Machine-learning estimates, not calculations

Fd-3m YPt2(111) on P-3m1 Ti2O(0001); ML-predicted r2SCAN+rVV10; work of separation: 5 J/m²
P-6m2 MoP(10-10) on R-3m RbHoO2(10-11); ML-predicted r2SCAN+rVV10 (remark: this method failed a lab check: work of separation); work of separation: 0.5 J/m²
Pmmn Cu3Al(001) on Pm-3m Fe4N(100); ML-predicted r2SCAN+rVV10; work of separation: 3.5 J/m²
Sr(111)–LaAlO3(10−10) (rhombohedral perovskite type) interface; ML-predicted r2SCAN+rVV10 (remark: this method failed a lab check: a work of adhesion's change between two substrates); work of separation: 0.9 J/m²
R-3m AgScO2(0001) on Pnma LaCrO3(110); ML-predicted r2SCAN+rVV10; work of separation: 1.9 J/m²
C2/m Nb2Se(100) on P42/mnm Ti2N(110); ML-predicted r2SCAN+rVV10; work of separation: 2.7 J/m²
P-3m1 La2O2Se(0001) on Pmn2_1 Cu2ZnSiS4(010); ML-predicted r2SCAN+rVV10; work of separation: 0.6 J/m²
P6_3/mmc Os(10-10) on P6_3/mmc MnTe(10-12); ML-predicted r2SCAN+rVV10 (remark: this method failed a lab check: work of separation); work of separation: 2.4 J/m²
Ca(111) on ZnO(11−20) (wurtzite structure); ML-predicted r2SCAN+rVV10 (remark: this method failed a lab check: a work of adhesion's change between two substrates); work of separation: 2 J/m²
P63/mmc Hf2S(10-10) on P63/mmc WSe2(0001); ML-predicted r2SCAN+rVV10 (remark: this method failed a lab check: work of separation); work of separation: 0.3 J/m²
NiAl(110) on Li2CO3(001) (zabuyelite structure); ML-predicted r2SCAN+rVV10 (remark: this method failed a lab check: a work of adhesion's change between two substrates); work of separation: 0.4 J/m²
Pm-3m ZrRh3(110) on P6_3/mmc CuScO2(10-10); ML-predicted r2SCAN+rVV10 (remark: this method failed a lab check: work of separation); work of separation: 1.6 J/m²
P4/mmm BaNb7O9(001) on P4/nmm LaOF(001); ML-predicted r2SCAN+rVV10 (remark: this method failed a lab check: work of separation); work of separation: 1.5 J/m²
C2/m Sr2Ru3O10(10-1) on I4_1/amd TiO2(112); ML-predicted r2SCAN+rVV10 (remark: this method failed a lab check: work of separation); work of separation: 1.2 J/m²
P4_2/mnm CoGa3(111) on Fm-3m Au(110); ML-predicted r2SCAN+rVV10; work of separation: 2.4 J/m²
P4/mmm NbIr(101) on I4/mcm Ta2Ni(211); ML-predicted r2SCAN+rVV10; work of separation: 5.2 J/m²